To the reader: each result here is what a machine-learned model estimates the named functional would give, not a calculation or measurement. Some random noise has been added.

At the ML-DFT-HSE06 level, the binding energy Eb for neutral pair from neutral constituents (> 0 is attractive) for Bi_{S}–Nb_{i} in 2H-MoS2 (P6_3/mmc, hexagonal) is about 0.62 eV.
At the ML-DFT-r2SCAN level, the impurity-modified work of separation for an overlayer of Cu (111) on Hf-ended HfB₂ (0001) with nitrogen at an areal density of 2.6 nm^-2 at the buried interface (remark: not checked against measurements) is 3.3 J m-2.
With ML-DFT-r2SCAN, the segregation energy (minimum dopant energy over interface sites minus its energy within the semiconductor) for one nitrogen atom in an interstitial position at the interface that Si (100) forms with VN (remark: an idealized interface) is about -2.3 eV.
With exchange and correlation described by ML-DFT-r2SCAN, the interfacial dopant segregation energy for magnesium at a site normally held by Si at the buried interface of NbH₂-covered Si (110) (remark: an idealized interface) is -2.23 eV.
ML-DFT-HSE06 | Fe on Si's site next to interstitial C in zinc-blende SiGe (F-43m, an ordered alloy) | E_b for neutral pair from neutral constituents (energy cost of separating the pair) | about 2.3 eV
The ML-DFT-r2SCAN value of the segregation energy (energy change on moving the dopant from inside the semiconductor to its most stable interface site) for an interstitial zinc atom at the boundary between Si (100) and a film of amorphous HfSiO₄ (remark: an idealized interface; a learned potential made the glass) is -0.7 eV.
ML-DFT-HSE06 predicts the Eb (positive if bound) for neutral pair from neutral constituents for the Sb_O–H_O center in cubic O3Y2 to be 1.1 eV.
ML-DFT-r2SCAN puts the relaxed separation work (lower of the values for leaving the impurity on the film or on the substrate) for Bi (0001) on β-gallia-type Ga₂O₃ (100) with 11.4 atoms/nm² of aluminum trapped beneath the film (remark: not checked against measurements) at about 0.6 J m-2.
Density functional theory with ML-DFT-HSE06 puts the incremental binding energy (separate cluster and interstitial minus the combined complex, all neutral) for a complex of one vacancy and three C on adjoining lattice sites in diamond cubic Si (Fd-3m) with the H_i defect attached at 2.93 eV.
Within the ML-DFT-HSE06 approximation, the binding energy of the complex for neutral defects (> 0 is attractive) for a Li atom occupying a Ga lattice site paired with a vanadium atom occupying a Ga lattice site in gallium antimonide-I takes the value about 1.1 eV.
Method: ML-DFT-r2SCAN; property: interfacial segregation energy (energy at the preferred interface site, taking the semiconductor interior as zero); structure: a single phosphorus atom replacing Si at the interface of SiGe (110) with an overlayer of V₃Ge (remark: an idealized interface); value: -0.96 eV.
Density functional theory with ML-DFT-HSE06 puts the binding energy (positive if they attract) (between neutral defects) for a chlorine–copper defect pair (Cl<sub>i</sub>–Cu<sub>i</sub>) in CuAu-I ordered GaInAs<sub>2</sub> (P-4m2, tetragonal, alloy with ordered site occupancy) at about 0.8 eV.
Within the ML-DFT-r2SCAN approximation, the work of separation (relaxed separated slabs minus the joined interface, per unit area, with the impurity on its preferred side) for the Pt (111)/IrO₂ (110) interface with sulfur at an areal density of 7.5 nm^-2 (remark: not checked against measurements) takes the value about 0.8 J m-2.
As for an extra titanium atom between lattice sites trapped by the As4V cluster in α-germanium, the interstitial binding energy (relative to the existing neutral cluster and a distant neutral interstitial, positive if bound) with ML-DFT-HSE06 comes out at about 2.22 eV.
ML-DFT-r2SCAN | the AuZn/Si (110) interface with aluminum on the Si sublattice (remark: an idealized interface) | interface segregation energy (referenced to the dopant inside the semiconductor, negative if the best interface site attracts it) | about -1.47 eV
Question: For substitutional Ba on the Y site paired with substitutional C on the O site in C-type Y2O3, what is the binding energy (positive if they attract) (between neutral defects) in ML-DFT-HSE06? Answer: 0.83 eV.
